{"compound": "SiO₂/HfO₂ (amorphous, oxide dipole layer with Yb/Mo = 75/25)", "method": "ML-r²SCAN", "remark": "a learned potential made the glass; this method failed a lab check; the HfO2 is largely crystalline", "threshold voltage shift [V]": -0.15}
{"compound": "SiO₂/HfO₂ (amorphous, oxide dipole layer with Ti/Ho = 75/25)", "method": "ML-r²SCAN", "remark": "a learned potential made the glass; this method failed a lab check; the HfO2 is largely crystalline", "threshold voltage shift [V]": -0.11}
{"compound": "amorphous SiO2/HfO2 with an oxide layer of 75% Ta and 25% Be", "method": "ML-r²SCAN", "remark": "a learned potential made the glass; this method failed a lab check; the HfO2 is largely crystalline", "threshold voltage shift [V]": -0.07}
{"compound": "SiO₂/HfO₂ (amorphous, oxide dipole layer with Na/Po = 75/25)", "method": "ML-r²SCAN", "remark": "a learned potential made the glass; this method failed a lab check; the HfO2 is largely crystalline", "threshold voltage shift [V]": -1.49}
{"compound": "SiO₂/HfO₂ (amorphous, oxide dipole layer with Ra/Sc = 75/25)", "method": "ML-r²SCAN", "remark": "a learned potential made the glass; this method failed a lab check; the HfO2 is largely crystalline", "threshold voltage shift [V]": -0.92}
{"compound": "SiO₂/HfO₂ (amorphous, oxide dipole layer with Th/V = 75/25)", "method": "ML-r²SCAN", "remark": "a learned potential made the glass; this method failed a lab check; the HfO2 is largely crystalline", "threshold voltage shift [V]": -0.32}
{"compound": "amorphous SiO2/HfO2 with an oxide layer of 50% Sr and 50% Zr, at 3.6×10¹⁴ cations/cm²", "method": "ML-r²SCAN", "remark": "a learned potential made the glass; this method failed a lab check; the HfO2 is largely crystalline", "threshold voltage shift [V]": -0.69}
{"compound": "amorphous SiO2/HfO2 with an oxide layer of 75% Nb and 25% Ta", "method": "ML-r²SCAN", "remark": "a learned potential made the glass; this method failed a lab check; the HfO2 is largely crystalline", "threshold voltage shift [V]": -0.23}
{"compound": "SiO₂/HfO₂ (amorphous, oxide dipole layer with La/Te = 50/50)", "method": "ML-r²SCAN", "remark": "a learned potential made the glass; this method failed a lab check; the HfO2 is largely crystalline", "threshold voltage shift [V]": -0.63}
{"compound": "amorphous SiO2/HfO2 with an oxide layer of 75% V and 25% La", "method": "ML-r²SCAN", "remark": "a learned potential made the glass; this method failed a lab check; the HfO2 is largely crystalline", "threshold voltage shift [V]": -0.32}
{"compound": "SiO₂/HfO₂ (amorphous, oxide dipole layer with Ta/V = 75/25)", "method": "ML-r²SCAN", "remark": "a learned potential made the glass; this method failed a lab check; the HfO2 is largely crystalline", "threshold voltage shift [V]": -0.29}
{"compound": "amorphous SiO2/HfO2 with an oxide layer of 75% Ge and 25% Sm", "method": "ML-r²SCAN", "remark": "a learned potential made the glass; this method failed a lab check; the HfO2 is largely crystalline", "threshold voltage shift [V]": -0.17}
{"compound": "amorphous SiO2/HfO2 with an oxide layer of Mo", "method": "ML-r²SCAN", "remark": "a learned potential made the glass; this method failed a lab check; the HfO2 is largely crystalline", "threshold voltage shift [V]": -0.25}
{"compound": "amorphous SiO2/HfO2 with an oxide layer of 75% P and 25% Al", "method": "ML-r²SCAN", "remark": "a learned potential made the glass; this method failed a lab check; the HfO2 is largely crystalline", "threshold voltage shift [V]": -0.28}
{"compound": "amorphous SiO2/HfO2 with an oxide layer of 50% Ho and 50% Tc", "method": "ML-r²SCAN", "remark": "a learned potential made the glass; this method failed a lab check; the HfO2 is largely crystalline", "threshold voltage shift [V]": -0.26}
{"compound": "SiO₂/HfO₂ (amorphous, oxide dipole layer with Sr/Ce = 75/25)", "method": "ML-r²SCAN", "remark": "a learned potential made the glass; this method failed a lab check; the HfO2 is largely crystalline", "threshold voltage shift [V]": -0.91}
{"compound": "amorphous SiO2/HfO2 with an oxide layer of 50% Ca and 50% Ti, at 10.9×10¹⁴ cations/cm²", "method": "ML-r²SCAN", "remark": "a learned potential made the glass; this method failed a lab check; the HfO2 is largely crystalline", "threshold voltage shift [V]": -0.44}
{"compound": "amorphous SiO2/HfO2 with an oxide layer of 50% Al and 50% Zr", "method": "ML-r²SCAN", "remark": "a learned potential made the glass; this method failed a lab check; the HfO2 is largely crystalline", "threshold voltage shift [V]": 0.04}
{"compound": "SiO₂/HfO₂ (amorphous, oxide dipole layer with Rb/Sn = 50/50)", "method": "ML-r²SCAN", "remark": "a learned potential made the glass; this method failed a lab check; the HfO2 is largely crystalline", "threshold voltage shift [V]": -1.11}
{"compound": "amorphous SiO2/HfO2 with an oxide layer of 75% Mo and 25% Nd", "method": "ML-r²SCAN", "remark": "a learned potential made the glass; this method failed a lab check; the HfO2 is largely crystalline", "threshold voltage shift [V]": -0.34}
{"compound": "SiO₂/HfO₂ (amorphous, oxide dipole layer with Be/Pm = 75/25)", "method": "ML-r²SCAN", "remark": "a learned potential made the glass; this method failed a lab check; the HfO2 is largely crystalline", "threshold voltage shift [V]": -0.13}
{"compound": "amorphous SiO2/HfO2 with an oxide layer of 75% B and 25% Ca", "method": "ML-r²SCAN", "remark": "a learned potential made the glass; this method failed a lab check; the HfO2 is largely crystalline", "threshold voltage shift [V]": -0.46}
{"compound": "SiO₂/HfO₂ (amorphous, oxide dipole layer with Sr/Dy = 75/25)", "method": "ML-r²SCAN", "remark": "a learned potential made the glass; this method failed a lab check; the HfO2 is largely crystalline", "threshold voltage shift [V]": -1.00}
{"compound": "SiO₂/HfO₂ (amorphous, oxide dipole layer with Ga/Ba = 50/50)", "method": "ML-r²SCAN", "remark": "a learned potential made the glass; this method failed a lab check; the HfO2 is largely crystalline", "threshold voltage shift [V]": -0.75}
{"compound": "SiO₂/HfO₂ (amorphous, oxide dipole layer with Li/Ca = 75/25)", "method": "ML-r²SCAN", "remark": "a learned potential made the glass; this method failed a lab check; the HfO2 is largely crystalline", "threshold voltage shift [V]": -0.85}
{"compound": "a-SiO₂/NdO_x/a-HfO₂ (3.6×10¹⁴ Nd atoms/cm² in the interlayer)", "method": "ML-r²SCAN", "remark": "a learned potential made the glass; this method failed a lab check; the HfO2 is largely crystalline", "threshold voltage shift [V]": -0.57}
{"compound": "SiO₂/HfO₂ (amorphous, oxide dipole layer with Nb/Yb = 50/50)", "method": "ML-r²SCAN", "remark": "a learned potential made the glass; this method failed a lab check; the HfO2 is largely crystalline", "threshold voltage shift [V]": -0.08}
{"compound": "SiO₂/HfO₂ (amorphous, oxide dipole layer with Sm/Dy = 75/25)", "method": "ML-r²SCAN", "remark": "a learned potential made the glass; this method failed a lab check; the HfO2 is largely crystalline", "threshold voltage shift [V]": -0.47}
{"compound": "SiO₂/HfO₂ (amorphous, oxide dipole layer with Gd/Mg = 75/25)", "method": "ML-r²SCAN", "remark": "a learned potential made the glass; this method failed a lab check; the HfO2 is largely crystalline", "threshold voltage shift [V]": -0.44}
{"compound": "SiO₂/HfO₂ (amorphous, oxide dipole layer with Ca/Yb = 50/50)", "method": "ML-r²SCAN", "remark": "a learned potential made the glass; this method failed a lab check; the HfO2 is largely crystalline", "threshold voltage shift [V]": -0.60}
{"compound": "SiO₂/HfO₂ (amorphous, oxide dipole layer with Ti/Li = 75/25)", "method": "ML-r²SCAN", "remark": "a learned potential made the glass; this method failed a lab check; the HfO2 is largely crystalline", "threshold voltage shift [V]": -0.41}
{"compound": "SiO₂/HfO₂ (amorphous, oxide dipole layer with Sn/Mg = 75/25)", "method": "ML-r²SCAN", "remark": "a learned potential made the glass; this method failed a lab check; the HfO2 is largely crystalline", "threshold voltage shift [V]": -0.10}